The following values are all machine-learning estimates of the named functional's results, rather than calculations or measurements. Some random noise has been added.

For a vacancy whose nearest neighbours include two Te and one Be in Si, the total binding energy (energy released on assembling the neutral cluster from isolated neutral defects) expected from surrogate HSE06 is 7.3 eV.
In the surrogate HSE06 description of Ge containing the Fe interstitial attached to the SiV complex, the incremental binding energy (separate cluster and interstitial minus the combined complex, all neutral) is 4.1 eV.
With surrogate HSE06, the pair binding energy for substitutional Zn on the La site and Ge on the Al sublattice in adjacent positions in the LaAlO3 lattice (remark: all defects neutral) is about 4.5 eV.
Density functional theory with surrogate HSE06 puts the binding energy (neutral pair relative to its separate neutral parts, positive if bound) for Ag occupying one Ge site as a nearest neighbour of a single Ga atom replacing Ge in GeO2 (P42/mnm) at 0.0 eV.
Within the surrogate r2SCAN approximation, the best-site segregation energy (interface minus semiconductor interior) for an interface between V4As3 and Si(111) containing one O atom in an interstitial position (remark: an idealized interface) takes the value -0.59 eV.
As for the first-neighbour pair formed by the V_Si defect and a single Cr atom replacing Si in Si3N4 (P63/m), the binding energy (energy released when two neutral defects form a neutral pair) with surrogate HSE06 comes out at 2.9 eV.
Surrogate r2SCAN+rVV10 relaxed adhesion energy (work per area to split the interface, minimized over which surface keeps the impurity) for IrO2(101) (rutile structure) coated with Au(001), with H at an areal density of 10.2 nm^-2 at the boundary (remark: this method has passed no lab check, and failed one on pairs that react): 0.8 J/m2.
The entry for Hf at an interstitial site at the ScSn2/Si(110) interface (remark: an idealized interface) records the surrogate r2SCAN segregation energy (minimum dopant energy over interface sites minus its energy within the semiconductor) as about -2.47 eV.
As for substitutional In located at the Si(001)/amorphous Ga2O3 boundary (remark: an idealized interface; a learned potential made the glass), the segregation energy (minimum dopant energy over interface sites minus its energy within the semiconductor) with surrogate r2SCAN comes out at -0.1 eV.
Here the binding energy (drop in energy from two distant neutral defects to one neutral pair) for an interstitial W atom paired with one C atom in place of a host O atom at nearest-neighbour distance in anatase TiO2 is given by surrogate HSE06 as 4.7 eV.
The table lists the surrogate HSE06 pairing energy (isolated neutral defects minus neutral pair, positive if bound) for one Bi atom in place of a host O atom and an extra Mo atom between lattice sites in adjacent positions in the hexagonal La2O3 lattice as 4.09 eV.
Density functional theory with surrogate r2SCAN puts the interface segregation energy (referenced to the dopant inside the semiconductor, negative if the best interface site attracts it) for Te on the Ge sublattice at the interface between Sc3Si5 and Ge(001) (remark: an idealized interface) at -2.23 eV.
